Approximate values: calculated results with some random noise added.

Approximate r²SCAN+rVV10 with HSE06 band edges predicts the Ec(ZrSeS) - Ec(PtSe₂) for a ZrSeS/platinum diselenide heterobilayer to be -0.65 eV.
In this work, the binding energy for neutral pair from neutral constituents (> 0 is attractive) for an Oᵢ-Va_Ge pair in zinc-blende Si₀.₅Ge₀.₅ (F4̄3m, no. 216, ordered alloy phase) (remark: v_Ge–O_i can rearrange into a lower defect; v_Ge(0) can rearrange into a lower defect) at the approximate DFT-HSE06 level is 2.60 eV.
Applied to germanium substituted for aluminum or gallium at the interface between AlAs and the GaAs(001) substrate (2D concentration of 1.56×10¹⁴ atoms per cm²), approximate DFT-HSE06 gives the impurity segregation energy (interface minus bulk AlAs) as about -0.03 eV.
For a Ta₃AlC₂(0001)/zirconium disilicide (010) junction, the work per unit area to separate the interface into two free surfaces at the approximate r²SCAN+rVV10 level of theory is about 5.6 J m-2.
If approximate DFT-r2SCAN is used for interstitial fluorine (Fᵢ) diffusion in rutile titania (P4₂/mnm, no. 136, charge state +1) (remark: At the highest saddle the closed shell isn't the lowest electronic state), the resulting barrier to migration in the [1 1̄ 0] direction is about 2.23 eV.
